Estimates, from a fitted model

# ML-estimated bandgap [electron volts]; ML-estimated melting point [K]; ML-estimated bulk modulus [GPa]; ML-estimated Debye θ [K]
BaAg₂GeSe₀.₄S₃.₆: 2.05, 1200, 44, 210
K₄ZnI₆: 4.66, 730, 11, 120
Mn0.92La0.08TiO3: 2.22, 1700, 180, 570
Mg0.05Zn3.95Sb3: 0.73, 880, 51, 220
Rb₂ZnSe₂: 3.39, 1100, 22, 170
Mo3O7 [P-1]: 1.12, 1300, 78, 430
Er₃POF₄: 2.28, 1800, 110, 350
Fe2CrSb3O12: 2.12, 1600, 200, 560
LaCuN0.94V0.06O: 1.56, 1700, 120, 350
Ga₀.₉HgIn₁.₁Se₄: 1.70, 1100, 36, 190
Mn₃PbBr₆Cl₂: 3.62, 790, 23, 150
NaV₂I₃O₁₃: 2.37, 760, 38, 290
CoC₂(ON)₂: 3.86, 790, 37, 350
CuIn0.06Si0.94S2: 2.53, 1200, 72, 340
AsOsSe: 0.99, 1700, 150, 390
Ag₉Ho₇Rb₃S₁₇Tl: 2.14, 1300, 55, 220
Mn2SiMoO7: 2.79, 1400, 100, 440
monoclinic Na₃CuSiSe₄ [P2₁/c, No. 14]: 2.39, 1000, 33, 230
CsBrO₂: 3.35, 600, 17, 150
NaInWO₅: 3.68, 1400, 100, 370
Ce₀.₂La₀.₈NbO₄: 3.86, 2000, 120, 380
Rb2NdFeS4 [Fddd]: 1.53, 1300, 32, 220
Sr₃Tb₂O₆: 4.95, 2300, 100, 380
Sn₀.₉₅In₀.₀₄Ga₀.₀₂Al₀.₀₂Te: 0.33, 900, 36, 190